Within ML-HSE06, amorphous Si19Ge8Se73 (remark: a learned potential made the glass) is found to have an estimated E$_{g}$ excluding tail states of 2.61 eV.

Within ML-HSE06, silicon lanthanum oxide glass (La/(Si+La) = 0.37) (remark: a learned potential made the glass) is found to have an estimated bandgap with tail states of 5.80 eV.

S-Ge-Sb glass (32 at.% Ge and 18 at.% Sb, balance S) was studied in ML-r2SCAN+D3 (remark: a learned potential made the glass), where its estimated E$_{g}$ excluding tail states equals 1.56 eV.

Within ML-r2SCAN, amorphous Mg71As29 oxynitride with 10% N (remark: a learned potential made the glass) is found to have an estimated bandgap with tail states of 3.04 eV.

Within ML-HSE06, Te-Si-Ga-Ge glass (19 at.% Si, 9 at.% Ga and 8 at.% Ge, balance Te) (remark: a learned potential made the glass) is found to have an estimated E$_{g}$ excluding tail states of 1.57 eV.

Within ML-r2SCAN+D3, Ge-Se-Sb-Te glass (35 at.% Se, 14 at.% Sb and 13 at.% Te, balance Ge) (remark: a learned potential made the glass) is found to have an estimated E$_{g}$ excluding tail states of 1.20 eV.

silicon aluminum strontium oxide glass (Al/(Si+Al+Sr) = 0.34, Sr/(Si+Al+Sr) = 0.08) was studied in ML-r2SCAN (remark: a learned potential made the glass), where its estimated bandgap with tail states equals 4.55 eV.

Within ML-HSE06, GeSrON glass (27.3 at.% Ge, 11.7 at.% Sr, 50.7 at.% O and 10.4 at.% N) (remark: a learned potential made the glass) is found to have an estimated bandgap with tail states of 3.79 eV.

Within ML-r2SCAN+D3, amorphous As57Ge8Se35 (remark: a learned potential made the glass) is found to have an estimated E$_{g}$ excluding tail states of 1.48 eV.

Within ML-r2SCAN+D3, Ga-Se-Ge-S glass (25 at.% Se, 22 at.% Ge and 20 at.% S, balance Ga) (remark: a learned potential made the glass) is found to have an estimated E$_{g}$ excluding tail states of 1.74 eV.

Within ML-r2SCAN+D3, S-Sb-Ge glass (29 at.% Sb and 13 at.% Ge, balance S) (remark: a learned potential made the glass) is found to have an estimated E$_{g}$ excluding tail states of 1.93 eV.

Within ML-HSE06, amorphous Ga88Al10Ti2 oxide (remark: a learned potential made the glass) is found to have an estimated bandgap with tail states of 4.18 eV.

Within ML-HSE06, Te-Ge-As glass (24 at.% Ge and 12 at.% As, balance Te) (remark: a learned potential made the glass) is found to have an estimated E$_{g}$ excluding tail states of 1.29 eV.

amorphous Ga8Sb9Se72S11 was studied in ML-r2SCAN+D3 (remark: a learned potential made the glass), where its estimated E$_{g}$ excluding tail states equals 1.25 eV.

aluminum titanium silicon oxide glass (Al$_{0.86}$Ti$_{0.09}$Si$_{0.05}$O$_{1.57}$) was studied in ML-HSE06 (remark: a learned potential made the glass), where its estimated bandgap with tail states equals 4.51 eV.

Within ML-HSE06, Se-Ge-Te-Sb glass (31 at.% Ge, 19 at.% Te and 18 at.% Sb, balance Se) (remark: a learned potential made the glass) is found to have an estimated E$_{g}$ excluding tail states of 1.49 eV.

Se-As glass (33 at.% As, balance Se) was studied in ML-r2SCAN+D3 (remark: a learned potential made the glass), where its estimated E$_{g}$ excluding tail states equals 1.66 eV.

Within ML-HSE06, Se-Te glass (32 at.% Te, balance Se) (remark: a learned potential made the glass) is found to have an estimated E$_{g}$ excluding tail states of 1.56 eV.

Within ML-r2SCAN, amorphous As72Y28 oxynitride with 21% N (remark: a learned potential made the glass) is found to have an estimated bandgap with tail states of 2.88 eV.

Within ML-r2SCAN+D3, Se-Ge-Ga-Si glass (29 at.% Ge, 14 at.% Ga and 10 at.% Si, balance Se) (remark: a learned potential made the glass) is found to have an estimated E$_{g}$ excluding tail states of 1.61 eV.

SiTaYON glass (20.9 at.% Si, 9.8 at.% Ta, 2 at.% Y, 63.3 at.% O and 4 at.% N) was studied in ML-HSE06 (remark: a learned potential made the glass), where its estimated bandgap with tail states equals 4.38 eV.

Se-Sb-Te-As glass (28 at.% Sb, 25 at.% Te and 13 at.% As, balance Se) was studied in ML-HSE06 (remark: a learned potential made the glass), where its estimated E$_{g}$ excluding tail states equals 1.55 eV.

Within ML-HSE06, strontium silicon aluminum yttrium oxide glass (Si/(Sr+Si+Al+Y) = 0.27, Al/(Sr+Si+Al+Y) = 0.15, Y/(Sr+Si+Al+Y) = 0.06) (remark: a learned potential made the glass) is found to have an estimated bandgap with tail states of 4.97 eV.

amorphous Si85Al9Y6 oxynitride with 39% N was studied in ML-HSE06 (remark: a learned potential made the glass), where its estimated bandgap with tail states equals 4.53 eV.

S-Sb-Mg-Ge glass (25 at.% Sb, 14 at.% Mg and 2 at.% Ge, balance S) was studied in ML-r2SCAN+D3 (remark: a learned potential made the glass), where its estimated E$_{g}$ excluding tail states equals 2.03 eV.

Se-Ge-As-Si glass (25 at.% Ge, 18 at.% As and 6 at.% Si, balance Se) was studied in ML-r2SCAN+D3 (remark: a learned potential made the glass), where its estimated E$_{g}$ excluding tail states equals 1.58 eV.

silicon magnesium oxide glass (Si$_{0.82}$Mg$_{0.18}$O$_{1.82}$) was studied in ML-HSE06 (remark: a learned potential made the glass), where its estimated bandgap with tail states equals 5.70 eV.

amorphous La61Al39 oxide was studied in ML-r2SCAN (remark: a learned potential made the glass), where its estimated bandgap with tail states equals 3.99 eV.

amorphous As40Te50Se10 was studied in ML-r2SCAN+D3 (remark: a learned potential made the glass), where its estimated E$_{g}$ excluding tail states equals 1.07 eV.

AlSiTaYON glass (15.8 at.% Al, 14.7 at.% Si, 4.7 at.% Ta, 3.9 at.% Y, 41.4 at.% O and 19.5 at.% N) was studied in ML-HSE06 (remark: a learned potential made the glass), where its estimated bandgap with tail states equals 3.99 eV.

Within ML-r2SCAN, aluminum silicon yttrium oxide glass (Si/(Al+Si+Y) = 0.37, Y/(Al+Si+Y) = 0.1) (remark: a learned potential made the glass) is found to have an estimated bandgap with tail states of 4.48 eV.

Within ML-r2SCAN+D3, Se-As-Si glass (38 at.% As and 6 at.% Si, balance Se) (remark: a learned potential made the glass) is found to have an estimated E$_{g}$ excluding tail states of 1.79 eV.